Rough figures, taken from calculations and perturbed at random

GaN, F–Mg defect pair (F_N–Mg_Ga) by approximate HSE06 → binding energy (positive if they attract) (F_N(0) + Mg_Ga(-1) → F_N–Mg_Ga(-1)) 0.36 eV
Ge, B–Li defect pair (B_Ge–Li_i) by approximate HSE06 → binding energy (positive if they attract) (between neutral defects) 1.12 eV
ZnTe, interstitial F diffusion, q = -1 by approximate r²SCAN → migration barrier (in all three dimensions) 0.59 eV
α-quartz SiO2 [P3221, #154], Sn–Sn defect pair (Sn_Si–Sn_Si) by approximate HSE06 → binding energy (positive if they attract) (between neutral defects) -0.26 eV
CdTe, interstitial Ag diffusion, q = +1 by approximate r²SCAN → migration barrier (in all three dimensions) 0.21 eV
β-Ga2O3 [C2/m], F on O's site next to a vacancy of Ga by approximate HSE06 → transition level above valence band (+1/0) 1.11 eV
o-HfO2 [Pca21, #29], La–N defect pair (La_Hf–N_O) by approximate HSE06 (remark: La_Hf–N_O(+4) has rearranged away from the named sites; La_Hf–N_O(+4) may not be converged) → transition level above valence band (+4/+2) 1.22 eV
orthorhombic Si2N2O, interstitial Al diffusion, q = +1 by approximate r²SCAN → migration barrier (along [0 0 1]) 0.81 eV
rutile SnO2 [P42/mnm], F on O's site next to Zn on Sn's site by approximate HSE06 → transition level above valence band (0/-1) 0.82 eV
alpha-Al2O3, Mg–Y defect pair (Mg_Al–Y_Al) by approximate HSE06 → binding energy (positive if they attract) (Fermi level at the valence band's top) -0.22 eV
Si, Al–Bi defect pair (Al_Si–Bi_Si) by approximate HSE06 → binding energy (positive if they attract) (between neutral defects) 1.52 eV
rhombohedral AlLaO3 [R-3c, #167], vacancy–vacancy defect pair (V_Al–V_O) by approximate HSE06 → binding energy (positive if they attract) (v_Al(-3) + v_O(+1) → v_Al–v_O(-2)) 1.46 eV